Estimated by a model fitted to DFT

1. cubic In2O3, H_i–H_i complex: estimated DFT-HSE06 binding energy of the complex (H_i (q = +1) + H_i (q = +1) -> (H_i–H_i) (q = +2), positive = bound) -0.28 eV
2. 4H-SiC, Ag replacing Si next to vanadium replacing Si: estimated DFT-HSE06 (remark: shallow levels aren't counted) trap depth Ec − Et (2−/3−) 0.56 eV
3. GaAs, Ga_As–La_Ga complex: ML-DFT-HSE06 (remark: shallow levels aren't counted) trap depth Ec − Et (+/0) 1.13 eV
4. alpha-quartz SiO2 [P3221, trigonal], interstitial Cu next to interstitial vanadium: ML-estimated DFT-HSE06 binding energy of the complex (Cu_i (q = +1) + vanadium_i (q = 0) -> (Cu_i–vanadium_i) (q = +1), positive = bound) 1.24 eV
5. monoclinic HfO2, C_i–F_i complex: ML-DFT-HSE06 binding energy of the complex (C_i (q = +1) + F_i (q = -1) -> (C_i–F_i) (q = 0), positive = bound) 0.97 eV
6. monoclinic ZrO2 [P21/c, monoclinic], Hf_Zr–Cu_i complex: ML-DFT-HSE06 (remark: shallow levels aren't counted) trap depth Ec − Et (+/−) 0.63 eV
7. rutile TiO2 [P42/mnm, tetragonal], Be_Ti–Mg_Ti complex: estimated DFT-HSE06 (remark: shallow levels aren't counted) trap level Et − Ev (0/2−) 0.63 eV
8. sinoite (Si2N2O), Mg_Si–V_Si complex: ML-DFT-HSE06 binding energy of the complex (EF at midgap, positive = bound) -0.22 eV
9. InGaZnO4 [P2/m], K on Zn's site next to Ti on Zn's site, an ordered alloy: ML-estimated DFT-HSE06 binding energy of the complex (K_Zn (q = 0) + Ti_Zn (q = +2) -> (K_Zn–Ti_Zn) (q = +2), positive = bound) 0.29 eV
10. wurtzite BeO [P63mc, hexagonal], Sr_Be–K_i complex: ML-DFT-HSE06 (remark: shallow levels aren't counted) trap level Et − Ev (−/3−) 9.41 eV
11. cubic Sc2O3 [Ia-3], Sr on Sc's site next to Zr on Sc's site: estimated DFT-HSE06 (remark: shallow levels aren't counted) trap level Et − Ev (+/0) 0.51 eV
12. MgO, C_O–Ga_Mg complex: ML-estimated DFT-HSE06 binding energy of the complex (C_O (q = -2) + Ga_Mg (q = +1) -> (C_O–Ga_Mg) (q = -1), positive = bound) 2.3 eV
13. zinc-blende SiGe [F-43m], Cr on Si's site next to interstitial H, an ordered alloy: estimated DFT-HSE06 (remark: shallow levels aren't counted) trap level Et − Ev (+/−) 0.54 eV
14. AlAs, Fe_Al–Hf_Al complex: ML-DFT-HSE06 (remark: shallow levels aren't counted) trap level Et − Ev (+/0) 0.65 eV
15. fluorite-type CaF2 [Fm-3m, cubic], vacancy-assisted diffusion of substitutional Ge on Ca sites, neutral: ML-predicted DFT-r2SCAN migration barrier 1.98 eV
16. wurtzite AlN [P63mc], Hf on Al's site next to Nb on Al's site: ML-predicted DFT-HSE06 binding energy of the complex (Hf_Al (q = +1) + Nb_Al (q = +2) -> (Hf_Al–Nb_Al) (q = +3), positive = bound) -0.99 eV